Surrogate-model predictions

According to ML-estimated HSE06, Ti occupying one Sc site paired with S at a site normally held by O at nearest-neighbour distance in C-type Sc2O3 has a complex binding energy with E_F at the conduction band's bottom of 0.62 eV.
At the ML-predicted HSE06 level, La on Zr's site next to Lu on Zr's site in HfZrO4 [Pc] (an ordered alloy) shows a binding energy (positive if they attract) (between neutral defects) of 0.79 eV.
According to estimated HSE06, the nearest-neighbour configuration of Ga on the Mo sublattice and a single H interstitial in 2H-MoS2 [P63/mmc] has a charge-neutral pair binding energy of 1.7 eV.
According to ML-predicted HSE06, a vacant hafnium site paired with a sodium atom at an interstitial site in monoclinic HfO2 has a binding energy (positive if they attract) (v_Hf(-2) + Na_i(+1) → v_Hf–Na_i(-1)) of 2.96 eV.